Values estimated by a neural network (not calculations)

We ran ML-r²SCAN+rVV10 on Na$_5$TaWSe$_8$ (P4$_1$) and found that its electron band mass is 2.06 m_0. We ran ML-HSE06 on interstitial O in UB6O12 (R-3) (remark: further charges may be stable) and found that its charge-state transition level (0/+) referenced to the VBM is 1.10 eV. We ran ML-r²SCAN+rVV10 on monoclinic Pd$_{7}$AgS$_{8}$ (P2/m) and found that its ΔE$_{f}$ is -0.39 eV atom⁻¹. We ran ML-r2SCAN on tetragonal K$_{5}$O$_{2}$Br$_{3}$ (P4/mmm) and found that its shear modulus of elasticity is 9.7 GPa. We ran ML-r²SCAN+rVV10 on Zr5Cd6P2O21 (Pnma) and found that its ΔE$_{f}$ is -2.64 eV atom⁻¹. We ran ML-r²SCAN with HSE06 band edges on a nickel substitutional on lanthanum in monoclinic La$_{2}$Si$_{2}$O$_{7}$ (C2/m) (growth conditions most conducive to defect formation) (remark: further charges may be stable) and found that its defect formation enthalpy with the Fermi energy at midgap is 1.14 eV. When a (001)-oriented monoclinic Tl$_{4}$Eu$_{7}$BaCl$_{20}$ surface (P2) is calculated with ML-r2SCAN, the E$_{vac}$ − E$_{VBM}$ is 3.10 eV. We ran ML-r²SCAN+rVV10 on orthorhombic Au$_{3}$CuBaFrS$_{4}$ (I222) (at a temperature of 300 K) and found that its isotope-pure lattice thermal conductivity (LTC) is 0.73 W/mK. We ran ML-r2SCAN on the (001) surface of Tb3Pt4Al7 (C2/m) and found that its work function is 4.00 eV. We ran an ML model of a learned potential on amorphous Ge42Sb19Se39 and found that its density ρ is 4.98 g/cm³. When the TiO$_{2}$ (001) (brookite type)–Sb (0001) interface is calculated with ML-r²SCAN+rVV10 (remark: this method failed a lab check), the ideal work of separation (W$_{sep}$) is 0.32 J/m2. We ran ML-HSE06 on rhombohedral Mo$_{3}$AlO$_{6}$ (R$\bar{3}$) and found that its estimated energy gap is 1.91 eV. We ran ML-r2SCAN on LaPt4PdGa2 (R-3m) and found that its free-carrier plasma frequency is 4.13 eV. We ran ML-LDA on a (113)-oriented tetragonal Ag$_{2}$RhY surface (P4/mmm) and found that its E$_{surf}$ is 1.55 J/m2. We ran ML-r²SCAN+rVV10 with HSE06 band edges on P63/m LaBr3(10-10) on Fm-3m LaN(100) and found that its valence-band edge of LaBr$_{3}$ above that of LaN is -3.40 eV. We ran ML-DD-RSH-CAM on a nitrogen substitutional on oxygen in orthorhombic HfO$_{2}$ (Pnma) (remark: further charges may be stable) and found that its charge-state transition level (−/0) referenced to the VBM is 2.56 eV. We ran ML-PBEsol+SOC on monoclinic Zn$_{12}$CoMg (C2/m) and found that its intrinsic resistivity at 300 K is 20.5 μΩ·cm. We ran ML-r2SCAN on crystalline ZrNb/HfSiO$_{4}$, interfacial oxygen 2 nm⁻² (remark: a learned potential made the glass) and found that its unrelaxed W$_{sep}$ is 2.39 J/m2. We ran ML-PBEsol+SOC on orthorhombic CuScY$_{2}$ (Imm2) and found that its intrinsic resistivity at 300 K is 79 μΩ·cm. We ran ML-r2SCAN on SrVO3 on ZnSe(110) and found that its interface energy is 0.04 J/m2. We ran ML-r2SCAN on a (112)-oriented tetragonal InSc$_{3}$Mg$_{14}$Hf$_{2}$ surface (P4/mmm) and found that its work function is 3.77 eV. We ran ML-r²SCAN+rVV10 on monoclinic VPbRbS$_{4}$ (P2$_{1}$/m) and found that its hole eff. mass is 1.54 m_0. We ran ML-r2SCAN on Ni with I in solid solution (450 K) and found that its free energy of grain boundary segregation is -1.35 eV. We ran ML-r2SCAN on orthorhombic Mn$_{4}$GaTi (Pmmm) and found that its shear modulus of elasticity is 65 GPa.